At the ML-r2SCAN+rVV10 level, C₁₅H₁₉ClN₂OS [P-1] shows a predicted energy band gap of 3.21 eV.

At the ML-DFT (r2SCAN) level, NaGaTe₂ (112) [P-4m2] shows a specific surface energy of 0.21 J/m^2.

According to ML-r2SCAN+rVV10, In₂O₃-SnO₂-WO₃ glass (38.9 mol% In₂O₃ and 20.8 mol% WO₃, balance SnO₂) (remark: a learned potential made the glass) has an E_form of -1.87 eV per atom.

At the ML-DFT (r2SCAN) level, a neutral Pt vacancy in Y3Fe3Ir2Pt3Rh3 [I-4] (Pt-rich) shows a formation energy of 2.03 eV.

According to ML-r2SCANh, Ca₂Ti₃O₈ [P6₃mc] (remark: without LO-TO splitting) has a top zone-centre optical mode of 728 cm^-1.

At the ML-DFT (r2SCAN) level, Hf₆ZnGa₂ [P4₂/mnm] shows a plasma frequency of 2.83 eV.

At the ML model of the study of adsorption in HSE06+D4 (starting from r2SCAN's structures) level, a (01-12)-oriented surface of dibismuth tritelluride (Bi₂Te₃) [R-3m] shows an energy of adsorption of CO from the D4-corrected HSE06 hybrid functional of -0.23 eV.

At the ML-DFT (r2SCAN) level, Ti₃Se [I-4] shows a bulk modulus B of 134 GPa.

According to ML-DFT (r2SCAN), Mo₃Co₂Au₃ [P2/m] has a bulk modulus B of 178 GPa.

At the ML-DFT (r2SCAN) level, Cu₁₂SiNi₆Sn₃Ge₂ [P6₃mc] shows a heat of formation of -0.09 eV per atom.

According to ML-r2SCAN+U and HSE06, AlIn₄GaO₉ [P-1] has a high-frequency dielectric constant of 3.88.

At the ML-DFT (r2SCAN) level, TiCoNiSn [Ia-3d] shows a predicted energy band gap of 0.00 eV.

According to ML-DFT (r2SCAN), the (100) surface of K3Rb2RaTaNb2O11 [P21/c] has an IP of 3.51 eV.

At the ML-r2SCAN+rVV10 level, Be₂TbSbTe₂ [Pmmm] shows a heat of formation of -0.65 eV per atom.

According to ML-DFT (r2SCAN), EuMg₂Al₉ [P6₃/mmc] has a bulk modulus B of 67 GPa.

At the ML-DFT (r2SCAN) level, ordered Hf₀.₂Ti₀.₈O₂ [P4₁] shows a predicted energy band gap of 2.82 eV.

According to ML-DFT (r2SCAN), Ti₂Cu₂Ga₇Ge [Amm2] has a shear modulus of 62 GPa.

According to ML-G0W0 with spin-orbit coupling, ZnIn₂GeP₄ [I-4] has a predicted energy band gap of 1.67 eV.

At the ML-r2SCAN+rVV10 level, Ga2SiS5 [C2/m] (remark: without LO-TO splitting) shows a top zone-centre optical mode of 579 cm^-1.

At the ML-DFT (r2SCAN) level, amorphous Sb54Ti46 oxide (remark: a learned potential made the glass) shows an E_form of -2.24 eV per atom.

According to ML-r2SCAN, quasi-harmonic to first order, PuBe₆Fe₄Ge₂ [Cmcm] has an average linear CTE at room temperature (r2SCAN) of 11.7 ppm/K.

At the ML-hybrid DFT (HSE06) level, CsMg₂F₅ [Imma] shows a high-frequency dielectric constant of 2.03.

At the ML-DD-r2SCANH level, Ga₂Ge₂O₇ [C2/m] shows a predicted energy band gap of 6.06 eV.

At the ML-hybrid DFT (HSE06) level, an erbium vacancy defect in Er₃CuSnS₇ [P6₃] (remark: further charges may be stable; 4f levels left out) shows a (0/-1) charge transition level above the VBM of 0.70 eV.

At the ML-r2SCAN+rVV10 with HSE06 band edges level, the VN(100)/ZrNCl monolayer junction (remark: this method failed a lab check) shows a Schottky barrier Φ_n of 0.09 eV.

At the ML-r2SCAN+U level, AuTiF₆ [C2] (temp. 300 K) shows a lattice thermal conductivity κ_l in the absence of isotopic disorder of 1.48 W/m·K.

According to ML-hybrid DFT (HSE06), SrAl₂Si₂ [Pm-3n] has a predicted energy band gap of 0.00 eV.

At the ML-DFT (r2SCAN) level, RbHgGaF6 [P312] shows an effective mass of holes of 17.9 m0.

According to ML-DFT (r2SCAN), Ti₄PdGe₈ [Pmm2] has a plasma frequency of 2.68 eV.

According to ML-DFT (r2SCAN), LaPtAl₃ [I4mm] has a shear modulus of 51 GPa.

At the ML-r2SCAN+rVV10 level, lithium iodide (LiI) [Cmcm] shows an electron band mass of 0.40 m0.

According to ML-HSE06 + spin-orbit coupling, an In₀.₈₁₂₅Ga₀.₁₈₇₅As₀.₃₁₂₅P₀.₆₈₇₅/GaP₀.₂₅As₀.₇₅ heterostructure, pseudomorphic on InP(001) (remark: this method failed a lab check) has a valence-band edge of the first layer above that of the second layer of -0.38 eV.